# Output of a DFT surrogate for known or invented materials (not first-principles results)

- AgBS2 [I-42d, No. 122], (110) face, from the bulk band edges: ML-r2SCAN meta-GGA ionization potential 5.7 eV